Machine-learning estimates for possibly hypothetical materials

[ML-r²SCAN+U] Fe₅SiO₈ [F-43m]: abs(P(EF)) = 100.0 %
[ML-r²SCAN+rVV10 and r²SCAN] V₅In₄Te₂S₆O₈ [I4/m]: ν of the strongest IR band = 509 cm^-1
[ML-r²SCAN] Rb₂GdIrO₆ [Fm-3m]: unscreened free-carrier plasma energy ħω_p = 1.83 eV
[ML-r²SCAN+U] K₄CoF₇ [P-1]: universal anisotropy index A^U = 0.57
[ML-r²SCAN+rVV10] TiB(001) [Pnma]/ZnGa₂O₄(111) [Fd-3m] interface: shortest nearest-neighbour distance across the interface = 1.88 Å
[ML-r²SCAN] Au₈Ge₂Bi [I-43m]: Im ε_inter at ħω = 0.5 eV = 95
[ML-r²SCAN] V₅Ge₃(0001) surface [P6₃/mcm]: direction-averaged surface stress (tensile positive) = 1.47 N/m
[ML-r²SCAN] PrHf3Mg2Cu4Pt2 [Fm-3]: electronic density of states N(EF) with SO coupling = 0.617 per eV per atom